# Learned estimates of DFT results for known or invented materials (not simulated directly)

[ML-r2SCAN with HSE06 band edges] ScAg4/ZnO (0001) metal-semiconductor junction (remark: this method failed a lab check): n-type barrier height = -0.68 eV
[an ML model of a dielectric-dependent hybrid + spin-orbit coupling] β-Al0.25In0.25Ga1.5O3/β-Al1.25In0.5Ga0.25O3 interface, coherently strained to (−201)-oriented β-AlGaO3 (remark: this method failed a lab check): ΔE_v (β-Al0.25In0.25Ga1.5O3 relative to β-Al1.25In0.5Ga0.25O3) = 0.01 eV